Surrogate-model predictions

At the ML-r2SCAN+rVV10 level, a Pb$_2$O$_3$(100)/ZnV$_2$O$_6$(001) stack shows a work of separation per unit area of 0.8 J m-2.